Neither calculated nor measured, every value below is a machine-learned model's estimate of what the named method would find. Some random noise has been added.

Property: segregation energy (final minus initial energy as the dopant leaves the semiconductor interior for the best interface site); system: Sb (arsenic type) on Ge(001) with interstitial Na at the interface (remark: an idealized interface); estimated r2SCAN value: about -2.5 eV.
The short answer is that the estimated r2SCAN dopant segregation energy (best interface site relative to the semiconductor interior, negative if the interface is preferred) for an interstitial Cu atom at the buried interface of TiB2 (AlB2 type)-covered Ge(001) (remark: an idealized interface) is about -2.0 eV.
Modelling the Au interstitial at the buried interface of LaGe (relaxed from COD 7222537)-covered Si(001) (remark: an idealized interface) with estimated r2SCAN, one finds that the segregation energy (best interface site versus semiconductor bulk, negative values favour pile-up) is about -2.72 eV.
In this work, the interface segregation energy (lowest-energy interface site minus semiconductor bulk site) for Ge at a site normally held by Si located at the Si(001)/BeAu boundary (remark: an idealized interface) at the estimated r2SCAN level is 0.11 eV.
Estimated r2SCAN | the Be_Si substitutional defect in the interfacial region of amorphous La0.8Si0.2O1.6/Si(001) (remark: an idealized interface; a learned potential made the glass) | bulk-to-interface transfer energy (dopant energy at the best interface site minus that in the semiconductor) | -1.3 eV
Entry for a single Ni interstitial at the boundary between Si(110) and a film of NiSi2 (fluorite type) (remark: an idealized interface): estimated r2SCAN best-site segregation energy (interface minus semiconductor interior) = -0.8 eV.
